# Learned estimates of DFT results for known or invented materials (not first-principles results)

- PdPtAuZn in No. 99, neutral point defect V_Zn, Zn-rich regime: ML-r2SCAN ΔEf 2.1 eV
- Ge3WO6 in No. 15, neutral point defect V_O, O-rich regime: ML-r2SCAN+rVV10 ΔEf 4.2 eV
- ZnS in No. 194, neutral point defect V_Zn, Zn-rich regime: ML-r2SCAN+rVV10 ΔEf 2.7 eV
- AgPt2S4 in No. 10, neutral point defect V_S, S-rich regime: ML-r2SCAN+rVV10 ΔEf 1.9 eV
- Sr3Y2P4 in C2, neutral Y vacancy, Y-rich: ML-r2SCAN ΔEf 5.6 eV
- Cd6Ga3Si4Ag3Te6Se12 in No. 2, neutral point defect V_Se, Se-rich regime: ML-r2SCAN+rVV10 ΔEf 2.3 eV
- Mn20Ni3Pt9 in No. 83, neutral point defect V_Mn, Mn-rich regime: ML-r2SCAN ΔEf 1.6 eV
- C7H9ClN4O2 in P-1, neutral H vacancy, H-rich: ML-r2SCAN ΔEf 2.1 eV
- Sc3SnB5 in No. 166, neutral point defect V_Sn, Sn-rich regime: ML-r2SCAN ΔEf 1.0 eV
- CaSn(BTe3)2 in No. 148, neutral point defect V_Te, Te-rich regime: ML-r2SCAN ΔEf 1.3 eV
- CaNi2P2 in No. 139, neutral point defect V_Ca, Ca-rich regime: ML-r2SCAN ΔEf 3.4 eV
- Li2PdAsO4 in P-1, neutral O vacancy, O-rich: ML-r2SCAN ΔEf 2.6 eV